{"formula": "CeO2", "sg": "Pnma", "case": "C on O's site, in the growth that favours it most", "xc": "ML-r2SCAN with HSE06 band edges", "remark": "further charges may be stable", "formation energy for EF in the middle of the band gap [eV]": 4.06}
{"formula": "CaHgSeCl", "sg": "P1, #1", "xc": "ML-r2SCAN", "estimated band gap Eg [eV]": 2.09}
{"formula": "P4/nmm LaOF(101)/P6₃/mmc Na₃P(0001) junction", "xc": "ML-r2SCAN+rVV10 with HSE06 band edges", "hole barrier from LaOF into Na₃P [eV]": -3.20}
{"formula": "Sc₃RuSi₃ (102) surface", "sg": "Pnma, #62", "xc": "ML-PBEsol", "specific surface energy [J/m^2]": 1.80}
{"formula": "AcYTm₂S₆", "sg": "C2/c, #15", "xc": "ML-r2SCAN", "conduction-band effective mass [m_e]": 0.83}
{"formula": "Ti₆Mo₂N₉ (110) surface", "sg": "Imm2, #44", "xc": "ML-r2SCAN", "work function Φ [eV]": 3.23}
{"formula": "Tl(0001) in contact with Ti-terminated orthorhombic perovskite-structured CaTiO₃(010)", "xc": "ML-r2SCAN+rVV10 with HSE06 band edges", "n-SBH [eV]": 0.30}
{"formula": "InAs0.25P0.75/AlAs0.9375P0.0625 on InAs(110)", "xc": "ML-HSE06 + spin-orbit coupling", "remark": "this method failed a lab check", "electron barrier from InAs₀.₂₅P₀.₇₅ into AlAs₀.₉₃₇₅P₀.₀₆₂₅ [eV]": 0.55}